Compound	Symmetry	Functional	low-frequency dielectric constant
ZrTeMoO8	P3m1	ML-r²SCAN and r²SCAN+rVV10	11.6
O3SnTi	R-3	ML-r²SCANh	21.3
B16Cu16Pb3S40Si	P21/m	ML-r²SCAN and r²SCAN+rVV10	12.5
MnO2	P-1	ML-r²SCAN+U and r²SCAN+U+rVV10	15.0
Ca4SrO5	I4	ML-r²SCAN	15.8
Y2ScZrO5N	P31m	ML-r²SCAN	20.0
GeNaO5Pa	R-3m	ML-r²SCANh	13.6
Gd2Ga6Hg3H2Se11	P21/m	ML-r²SCAN	13.2
AgB3Ge2S2	P-4m2	ML-HSE	9.9
La8NNa7S14	Cm	ML-r²SCAN	17.4
CuO6Ta2	P42/mnm	ML-r²SCAN+U, with HSE06's ε∞	40.3
C4H6O6Mg	P21/c	ML-r²SCAN and r²SCAN+rVV10	4.70